Estimated by a model fitted to DFT

Crystal & Theory & Remark & Result \\
\hline
monoclinic Pt$_3$Si(10$\bar{1}$) with a tetragonal WB(001) overlayer & ML-predicted r2SCAN+rVV10 & - & ideal work of separation (W$_{sep}$) 3.46 J/m2 \\
trigonal Tm$_2$O$_2$S(01$\bar{1}$1) with an orthorhombic PdSi(011) overlayer & ML-predicted r2SCAN+rVV10 & this method failed a lab check: work of separation & ideal work of separation (W$_{sep}$) 1.43 J/m2 \\
Ce(111)/LiTaO$_3$(10$\bar{1}$0) interface & ML-predicted r2SCAN+rVV10 & this method failed a lab check: a work of adhesion's change between two substrates & separation work 1.86 J/m2 \\
trigonal SnSe$_2$(0001) with a trigonal PtSe$_2$(0001) overlayer & ML-predicted r2SCAN+rVV10 & this method failed a lab check: work of separation & ideal work of separation (W$_{sep}$) 0.37 J/m2 \\
cubic LaPb$_3$(110) with a WC-type MoP(10$\bar{1}$0) overlayer & ML-predicted r2SCAN+rVV10 & - & ideal work of separation (W$_{sep}$) 1.85 J/m2 \\
rhombohedral KLuS$_2$(0001) with a TaN(11$\bar{2}$0) [P$\bar{6}$m2] overlayer & ML-predicted r2SCAN+rVV10 & this method failed a lab check: work of separation & ideal work of separation (W$_{sep}$) 0.3 J/m2 \\
cubic YP(100) with a β-W(100) overlayer & ML-predicted r2SCAN+rVV10 & - & ideal work of separation (W$_{sep}$) 2.74 J/m2 \\
trigonal CaZn$_2$As$_2$(10$\bar{1}$1) with a hexagonal Zn(0001) overlayer & ML-predicted r2SCAN+rVV10 & this method failed a lab check: work of separation & ideal work of separation (W$_{sep}$) 0.71 J/m2 \\
tetragonal InGaAs$_2$(100) [zincblende (110)] with a hcp Os(0001) overlayer & ML-predicted r2SCAN+rVV10 & this method failed a lab check: work of separation & ideal work of separation (W$_{sep}$) 2.67 J/m2 \\
Be(0001)/NaTaO$_3$(120) interface & ML-predicted r2SCAN+rVV10 & this method failed a lab check: a work of adhesion's change between two substrates & separation work 0.7 J/m2 \\
hexagonal LiO(0001) with a trigonal Ta$_2$C(01$\bar{1}$1) overlayer & ML-predicted r2SCAN+rVV10 & this method failed a lab check: work of separation & ideal work of separation (W$_{sep}$) 6.23 J/m2 \\
tetragonal Pt$_3$Ge(211) with a cubic CoSi$_2$(110) overlayer & ML-predicted r2SCAN+rVV10 & - & ideal work of separation (W$_{sep}$) 3.69 J/m2 \\
tetragonal CdSiAs$_2$(110) with a tetragonal KN$_3$(112) overlayer & ML-predicted r2SCAN+rVV10 & - & ideal work of separation (W$_{sep}$) 0.34 J/m2 \\
rhombohedral Ni$_3$Se$_2$(10$\bar{1}$1) with a bcc Na(110) overlayer & ML-predicted r2SCAN+rVV10 & - & ideal work of separation (W$_{sep}$) 1.12 J/m2 \\
Fm-3m PtSn2(110) on Pm-3m PrHg(110) & ML-predicted r2SCAN+rVV10 & - & ideal work of separation (W$_{sep}$) 1.89 J/m2 \\
I-42d SiO2(110) on P42/mmc PtS(101) & ML-predicted r2SCAN+rVV10 & - & ideal work of separation (W$_{sep}$) 1.47 J/m2 \\
Fm-3m CoSi2(110) on P63/mmc GaS(0001) & ML-predicted r2SCAN+rVV10 & this method failed a lab check: work of separation & ideal work of separation (W$_{sep}$) 0.4 J/m2 \\
cubic AlP(110) with a fluorite-type PrH$_2$(110) overlayer & ML-predicted r2SCAN+rVV10 & this method failed a lab check: work of separation & ideal work of separation (W$_{sep}$) 1.75 J/m2 \\
tetragonal TiH$_2$(101) with an α-MoB(001) overlayer & ML-predicted r2SCAN+rVV10 & - & ideal work of separation (W$_{sep}$) 3.23 J/m2 \\
orthorhombic Ag$_3$PS$_4$(010) with a hexagonal Hf(10$\bar{1}$0) overlayer & ML-predicted r2SCAN+rVV10 & this method failed a lab check: work of separation & ideal work of separation (W$_{sep}$) 3.03 J/m2 \\
chalcopyrite MgGeAs$_2$(110) with a hexagonal ZrNi$_3$(10$\bar{1}$0) overlayer & ML-predicted r2SCAN+rVV10 & this method failed a lab check: work of separation & ideal work of separation (W$_{sep}$) 2.75 J/m2 \\
fluorite-type NiSi$_2$(110) with an orthorhombic Ti$_6$Ge$_5$(010) overlayer & ML-predicted r2SCAN+rVV10 & - & ideal work of separation (W$_{sep}$) 2.49 J/m2 \\
Pm-3m LaPb3(110) on Cmcm Fe3Al2Si4(010) & ML-predicted r2SCAN+rVV10 & - & ideal work of separation (W$_{sep}$) 2.22 J/m2 \\
cubic AlP(110) with an orthorhombic CuTe(001) overlayer & ML-predicted r2SCAN+rVV10 & this method failed a lab check: work of separation & ideal work of separation (W$_{sep}$) 0.26 J/m2 \\